Properties predicted by machine learning for real and hypothetical materials (not first-principles results).

Zr3Al8Ni6Ag4MoW2 (Cm) was studied in ML-r2SCAN, where its light transmittance τ_v of a 10 nm layer equals 21 %.

Within ML-r2SCAN, Ra₂PrGa₉ (P4/mmm, no. 123) is found to have a solar absorptance at zero transmittance of 33 %.

BaTi(AsO₄)₂(12̄2) surface (P1̄, no. 2) was studied in ML-r2SCAN, where its filled surface-state level above E_v equals 0.54 eV.

Zn₂CuPoO₆ (C2/c, no. 15) was studied in ML-r2SCAN shifted to the HSE06 gap, where its estimated absorption onset relative to the band gap equals 0.17 eV.

Within ML-r2SCAN+U, RaNiRuSe₆ (C2, no. 5) is found to have an estimated change in the smallest direct energy gap per unit volumetric strain of 0.9 eV.

Within ML-r2SCAN, Ba₂IrPdSn (P4/nmm, no. 129) is found to have an interband part of Im ε(ω) at a photon energy of 1.5 eV of 15.

Within ML-r2SCAN, Ba₃Sc₂Sn₄ (C2/m, no. 12) is found to have a spin-orbit-corrected formation energy per atom of -0.8 eV/atom.

Within ML-r2SCAN, BeTiIrNi (F4̄3m, no. 216) is found to have an atomisation energy per atom of 5.7 eV/atom.